Values estimated by a neural network:

We ran ML-DFT (r2SCAN) on the TaCa/a-Al2O3 interface, with 7 interfacial O atoms per nm² (remark: a learned potential made the glass) and found that its ideal work of separation with unrelaxed surfaces is 2.27 J/m^2.
When a body-centered cubic W(110) contact on tetragonal GeO2(110), lattice match 2 is calculated with ML-r2SCAN+rVV10 with HSE06 band edges (remark: this method failed a lab check), the Schottky barrier height for electrons is 0.42 eV.